Estimates, from a fitted model

For each compound: ML-estimated volume per atom [Å³/atom]; ML-estimated formation enthalpy [eV/atom]; ML-estimated highest phonon frequency [THz]; ML-estimated thermal conductivity [W/m·K]; ML-estimated Debye temperature Θ_D [kelvin]
Eu₃Al₆Ga₅O₂₁: 12.4, -3.04, 26.1, 4.56, 493
Na₃Sm(PS₄)₂: 24, -1.17, 17.7, 0.90, 249
La₅Mn₂B₆: 17.7, -0.42, 21.7, 3.26, 325
CaH9B5N2C2O9: 9.4, -1.54, 98.2, 1.87, 456
cubic BMg₃ (space group Pm-3m): 17.7, -0.06, 16.6, 79, 493
NaV3Ni2O10: 12.3, -2.11, 28.4, 2.82, 464
MnTaGe: 14.7, -0.35, 9.34, 5.7, 366
monoclinic SnC₅ON₃F₅I (space group C2/c): 17.9, -0.80, 65.7, 1.46, 168
HfCu4Ir: 13.3, -0.28, 9.94, 15.9, 307
Er₂InGe₂: 22, -0.75, 6.76, 12.2, 230
EuAg₀.₉₄₀₅Zn₀.₀₀₉₅TeF: 22, -2.10, 6.89, 1.07, 188
Li₄Mo₃P₃S₄N₃O₁₀: 15.6, -1.71, 38.9, 2.45, 327
Na2FeF4: 12.6, -2.79, 15.4, 2.26, 411
K₂RbGaP₂: 30, -0.59, 10.3, 1.14, 221
GeTe2F12 (space group Fdd2): 15.2, -2.24, 21.7, 0.83, 211
Na₄NiI₁₈O₂F₄: 35, -0.84, 15.2, 0.58, 117